Output of a DFT surrogate for known or invented materials (not first-principles results).

| Compound | Symmetry | Case | Functional | Remark | Result |
|---|---|---|---|---|---|
| tetragonal ordered Mg0.25Zn0.75Se | I-42m | zinc-on-magnesium antisite defect, in the growth environment that most promotes this defect | ML-r2SCAN with HSE06 band edges | further charges may be stable | energy of defect formation with the Fermi level at the gap centre -0.06 eV |
| tetragonal NiSb2Ti4(001) surface | I4/mcm | - | ML-r2SCAN meta-GGA | - | electron work function 4.13 eV |